Predictions of a model fitted to DFT for known or invented materials (not calculations):

[ML-r2SCAN+rVV10 with HSE06 band edges] I-42d ZnSnAs2(101) on C2/c Lu2SiO5(20-1), fit 2: VBO (film relative to the substrate) = 3.42 eV